| crystal | space group | method | luminous transmittance T_lum for a 10 nm thin film [%] |
|---|---|---|---|
| MgZr₅Al₃ | P6₃/mcm | ML-DFT (r2SCAN) | 22.0 |
| CaMg2In4 | C2/c | ML-DFT (r2SCAN) | 16.3 |
| CuPdGe2 | Pmc21 | ML-DFT (r2SCAN) | 19.0 |
| Ru₂TlP₂ | P6mm | ML-r²SCAN+rVV10 | 27.4 |
| Be₂CrRu₃ | P6₃/mmc | ML-DFT (r2SCAN) | 12.1 |
| Sc₂Al₅Ni₆Pd₆ | Pmm2 | ML-DFT (r2SCAN) | 26.4 |
| Zr₅ZnIn₄ | P4/mmm | ML-DFT (r2SCAN) | 29.0 |
| Zr₂Ti₂O₃ | C2/m | ML-DFT (r2SCAN) | 24.0 |
| Ti₁₅Cu₂Au₃ | P6₃/mmc | ML-DFT (r2SCAN) | 21.4 |
| MgNi₃AuB | P6/mmm | ML-DFT (r2SCAN) | 28.3 |
| SrAgGa₂Sn | Imm2 | ML-DFT (r2SCAN) | 19.9 |
| Y₂IrNi | Amm2 | ML-DFT (r2SCAN) | 20.0 |